Surrogate-model predictions

crystal; functional; work of interfacial separation [J m-2]
Ti₂InN (0001) (P6₃/mmc)/TiRe (100) (Pm-3m); ML-estimated r²SCAN+rVV10; 5.5
CaSnO₃ (010) (Pnma)/InGaP₂ (112) (P-4m2) [zincblende (110)]; ML-estimated r²SCAN+rVV10; 1